Rough figures, taken from calculations and perturbed at random.

For the ΔSBH for electrons for the phosphorus dopant replacing germanium at site 2 of atomic plane 3 (coordinated by 3 Ge and 1 Si) at the interface between Si0.5Ge0.5 and amorphous Ni0.50(Si,Ge)0.50, sample 3, the approximate r2SCAN (VASP, unrelaxed) value is about -0.28 eV.
According to approximate DFT-HSE06, the segregation energy from bulk GaN for substitutional As on the N site at the Al0.25Ga0.75N/GaN(0001) interface (incorporated dose: 2.85x10^14 at/cm2) equals about -0.07 eV.
The E_m (3D, upper bound) obtained with approximate DFT-r2SCAN for Co migration by the interstitial mechanism in ZrSiO4 (I41/amd, zircon-type, charge +3) (remark: At the highest saddle the closed shell isn't the lowest electronic state; If the spin changes on the way, to 4 unpaired electrons, the barrier in r2SCAN could be as low as 1.07 eV; If the spin changes on the way, to 4 unpaired electrons, the barrier in HSE06 could be as low as 0.86 eV; If the spin changes on the way, to 2 unpaired electrons, the barrier in r2SCAN in the smaller cell could be as low as 1.23 eV) is about 3.96 eV.
With exchange and correlation described by approximate DFT-r2SCAN, the migration barrier within the (0 0 1) plane for Ga migration by the vacancy mechanism in BeO (P63mc, wurtzite, on Be's site, paired with a vacancy of Be, charge -1) is about 2.01 eV.
Within the approximate DFT-r2SCAN approximation, the highest transition-state energy among solute hops for Ge migration by the vacancy mechanism in SnO2 (P42/mnm, rutile, on Sn's site, paired with a vacancy of Sn, charge -4) (remark: r2SCAN's barrier changed by -0.31 eV from the smaller supercell to the larger, so it may not be converged in the cell's size) takes the value about 2.2 eV.
